Properties predicted by machine learning (not simulated directly).

At the ML-r2SCAN level, barium cadmium tantalate (Ba3CdTa2O9) (space group P-3m1) shows an effective mass of holes of 1.62 m₀.

According to ML-r2SCAN, Y3O4Br (space group Cmcm) has an effective mass of holes of 2.61 m₀.

At the ML-r2SCAN level, LaCaF5 (space group C2/c) shows an effective mass of holes of 4.6 m₀.

According to ML-r2SCAN+U+rVV10, C2H10MoN2O10Se2 (space group C2/c) has an effective mass of holes of 9.4 m₀.

At the ML-r2SCAN+rVV10 level, Li2AtCl (space group P3m1) shows an effective mass of holes of 1.33 m₀.

At the ML-r2SCAN level, AuCuK2O4 (space group Amm2) shows an effective mass of holes of 3.3 m₀.

At the ML-r2SCAN+rVV10 level, Ca5Ag6Au4C10O30 (space group P-3) shows an effective mass of holes of 5.7 m₀.

According to ML-r2SCAN, Tl2UO4 (space group Pbca) has an effective mass of holes of 1.62 m₀.

According to ML-r2SCAN+rVV10, NbMg6Sb2N9 (space group Pbca) has an effective mass of holes of 2.36 m₀.

According to ML-r2SCAN+U, Mo3Sn2InRb2F18 (space group P-4m2) has an effective mass of holes of 7.7 m₀.

According to ML-r2SCAN, K2HPO4·H2O (space group P-1) has an effective mass of holes of 21.6 m₀.

At the ML-r2SCAN+rVV10 level, C16H13NO2 (space group P1) shows an effective mass of holes of 8.7 m₀.

At the ML-r2SCAN+rVV10 level, TiTlRbTeS2 (space group C2/m) shows an effective mass of holes of 0.93 m₀.

At the ML-r2SCAN level, Ca2Se3O8 (space group P-1) shows an effective mass of holes of 7.8 m₀.

According to ML-r2SCAN+rVV10, SnNaH3 (space group Pmn21) has an effective mass of holes of 0.58 m₀.

At the ML-r2SCAN+rVV10 level, SnInScBr6 (space group P312) shows an effective mass of holes of 1.11 m₀.